Sn(100) on Si3N4(10−10) (β-silicon nitride structure) by ML-r2SCAN+rVV10 with HSE06 band edges => electron barrier 3.48 eV
La2ZnPdAs4 in Amm2, no. 38 by ML-r²SCAN => plasma frequency 4.21 eV
KMnI3 in P4/mbm, no. 127 by ML-HSE06 => electronic permittivity 3.88
Y3AuAl3 in Cmcm, no. 63, (110) slab by ML-r²SCAN => adsorption energy of H by r2SCAN -0.83 eV
SiO2 in C2/m, no. 12, (010) slab, from the bulk band edges by ML-HSE06 => ionization potential 10.13 eV
AgNbO3/KxAg1−xSbO3 (x = 0.5) on AgNbO3(001) by an ML model of a dielectric-dependent hybrid + spin-orbit coupling (remark: this method failed a lab check) => hole barrier from the first layer into the second 0.34 eV
Bi(0001) deposited on TaN-terminated Ta2N(11−21) by ML-r2SCAN+rVV10 (remark: this method failed a lab check) => work of separation 1.48 J/m²
Pbam Ru5Si3(010) on F-43m InP(110) by ML-r2SCAN+rVV10 with HSE06 band edges (remark: this method failed a lab check) => electron barrier 0.27 eV
PbTiO3 in P4mm, no. 99, Nb substituting for Ti by ML-HSE06 (remark: further charges may be stable) => transition level above valence band (+1/0) 2.64 eV
CaSnAs2 in I-42d, no. 122 by ML-r2SCANh => energy of formation -0.60 eV per atom
orthorhombic YSi(001)/orthorhombic Sb2Se3(100) junction by ML-r2SCAN+rVV10 (remark: this method failed a lab check) => work of separation 1.22 J/m²
a-SiO2/(Li,Ce)Ox/a-HfO2 (Li:Ce = 50:50 in the interlayer) by ML-r²SCAN (remark: a learned potential made the glass; this method failed a lab check; the HfO2 is largely crystalline) => threshold shift -0.724 V